Machine-learning estimates for possibly hypothetical materials (not simulated directly):

Q: What does ML-hybrid DFT (HSE06) give for the Ho$_{2}$OS$_{2}$(10$\bar{2}$) surface (P2$_{1}$/c, no. 14) (from the bulk band edges) (remark: 4f levels left out)?
A: The VBM depth below vacuum is 6.21 eV.